compound	symmetry	case	theory	result
Mg$_{2}$CdSe$_{3}$	Cmc2$_{1}$	temperature: 300	ML-r2SCAN meta-GGA	κ$_{L}$ (avg., isotopically pure, 300 K, r2SCAN-BTE) 6 W/(m·K)
MgPt$_{3}$O$_{6}$	C2/m	-	ML-r2SCAN meta-GGA	κ$_{L}$ (avg., isotopically pure, 300 K, r2SCAN-BTE) 23 W/(m·K)
AcZr$_{6}$Al$_{3}$Bi$_{3}$H$_{6}$Rh$_{7}$	P1	300 K	ML-r2SCAN meta-GGA	isotope-pure lattice thermal conductivity (LTC) 4 W/(m·K)
ordered Cd$_{0.5}$Mg$_{0.5}$I$_{2}$	P$\bar{4}$3n	temperature: 300	ML-r2SCAN meta-GGA	κ$_{L}$ (avg., isotopically pure, 300 K, r2SCAN-BTE) 0.3 W/(m·K)
K$_{6}$SeS$_{2}$	Immm	-	ML-r2SCAN+rVV10	κ$_{L}$ (avg., isotopically pure, 300 K, r2SCAN-BTE) 1.6 W/(m·K)
Na$_{5}$Mg$_{3}$GeP$_{15}$	P$\bar{1}$	temperature: 300	ML-r2SCAN meta-GGA	κ$_{L}$ (avg., isotopically pure, 300 K, r2SCAN-BTE) 0.9 W/(m·K)
CuF$_{2}$	P2$_{1}$/c	300 K	ML-r2SCAN meta-GGA	isotope-pure lattice thermal conductivity (LTC) 6 W/(m·K)
Na$_{2}$AgSb	Cmcm	300 K	ML-r2SCAN+rVV10	isotope-pure lattice thermal conductivity (LTC) 1.4 W/(m·K)